compound	symmetry	functional	remark	result
Sr3CaGe2Pd4	C2/m	ML-r2SCAN	-	E_form -0.70 eV per atom
melt-quenched amorphous Zn₀.₅₆In₀.₃₃Hf₀.₁₁Ox	-	ML-r2SCAN+rVV10	a learned potential made the glass	volumetric mass density 6.65 g/cm^3
VSn₅As	P4/mmm, #123	ML-r2SCAN	-	bulk elastic modulus 56 GPa
interface between Pd(111) and Li-terminated LiAlO₂(101)	-	ML-r2SCAN+rVV10 with HSE06 band edges	-	n-type barrier height 3.38 eV